ML estimates for materials that may not exist

anti-PbCl2-type Cs2S(101)/trigonal SrZn2P2(0001) heterointerface by ML-r2SCAN+rVV10 with HSE06 band edges -> valence offset (film less substrate) -0.8 eV
tetragonal CdGeAs2(110)/hexagonal GaS(0001) heterointerface by ML-r2SCAN+rVV10 with HSE06 band edges -> valence offset (film less substrate) 1.1 eV
Pm-3m Ca3BiN(110) on R-3c Al2O3(0001) by ML-r2SCAN+rVV10 with HSE06 band edges -> valence offset (film less substrate) 5.1 eV
monoclinic Cu2SnS3(010)/tetragonal CuInS2(101) heterointerface by ML-r2SCAN+rVV10 with HSE06 band edges -> valence offset (film less substrate) 0.3 eV
cubic Rb2PbCl6(111)/zircon-type TbVO4(100) heterointerface by ML-r2SCAN+rVV10 with HSE06 band edges (remark: 4f levels left out) -> valence offset (film less substrate) -0.3 eV
Fm-3m Cs2PbCl6(111) on P21/m PbTi3O7(001) by ML-r2SCAN+rVV10 with HSE06 band edges -> valence offset (film less substrate) -1.5 eV
Pnma BiCuS2(001) on F-43m AlP(110) by ML-r2SCAN+rVV10 with HSE06 band edges -> valence offset (film less substrate) 0.1 eV
tetragonal SrS2(001)/rhombohedral Cs2O(0001) heterointerface by ML-r2SCAN+rVV10 with HSE06 band edges -> valence offset (film less substrate) -1.2 eV
tetragonal ZnGeAs2(101)/zinc-blende AlSb(110) heterointerface, coincidence cell 2 by ML-r2SCAN+rVV10 with HSE06 band edges -> valence offset (film less substrate) 0.2 eV
Pa-3 MgTe2(110) on Fm-3m MgS(100) by ML-r2SCAN+rVV10 with HSE06 band edges -> valence offset (film less substrate) 1.1 eV
orthorhombic Na2S5(110)/trigonal La2O2S(01-11) heterointerface by ML-r2SCAN+rVV10 with HSE06 band edges -> valence offset (film less substrate) 0.3 eV
tetragonal CdGeAs2(100)/SiC(111)B (F-43m) heterointerface by ML-r2SCAN+rVV10 with HSE06 band edges -> valence offset (film less substrate) 1.2 eV
tetragonal SnO(001)/wurtzite-derived Mg2PN3(100) heterointerface by ML-r2SCAN+rVV10 with HSE06 band edges -> valence offset (film less substrate) 0.5 eV
tetragonal Sr3SiO5(100)/tetragonal PrSF(001) heterointerface by ML-r2SCAN+rVV10 with HSE06 band edges (remark: 4f levels left out) -> valence offset (film less substrate) 0.5 eV
P4/nmm CaHI(001) on Pnnm FeSe2(010), fit 2 by ML-r2SCAN+rVV10 with HSE06 band edges -> valence offset (film less substrate) -1.4 eV
P-3m1 Ge2Sb2Te5(0001) on Pnma Ca2GeO4(101) by ML-r2SCAN+rVV10 with HSE06 band edges -> valence offset (film less substrate) 1.6 eV
monoclinic Ta2O5(100)/chalcopyrite AgAlTe2(101) heterointerface by ML-r2SCAN+rVV10 with HSE06 band edges -> valence offset (film less substrate) -3.8 eV
orthorhombic SiS2(110)/tetragonal PtO2(100) heterointerface, coincidence cell 2 by ML-r2SCAN+rVV10 with HSE06 band edges -> valence offset (film less substrate) 0.4 eV
monoclinic As2Te3(201)/K2PtSe2(011) (Immm) heterointerface, coincidence cell 2 by ML-r2SCAN+rVV10 with HSE06 band edges -> valence offset (film less substrate) -0.2 eV
tetragonal ZnF2(100)/trigonal SrMg2As2(0001) heterointerface, coincidence cell 2 by ML-r2SCAN+rVV10 with HSE06 band edges -> valence offset (film less substrate) -4.9 eV
I-4 ZnAl2Te4(100) on R-3m NaN3(01-12) by ML-r2SCAN+rVV10 with HSE06 band edges -> valence offset (film less substrate) -0.1 eV
Pnnm OsAs2(010) on Fm-3m Rb2Se(111) by ML-r2SCAN+rVV10 with HSE06 band edges -> valence offset (film less substrate) -0.5 eV
monoclinic Te2O5(001)/orthorhombic Ca3GeO(110) heterointerface by ML-r2SCAN+rVV10 with HSE06 band edges -> valence offset (film less substrate) -3.0 eV
rhombohedral MgPSe3(0001)/orthorhombic CoAsS(120) heterointerface by ML-r2SCAN+rVV10 with HSE06 band edges -> valence offset (film less substrate) -0.9 eV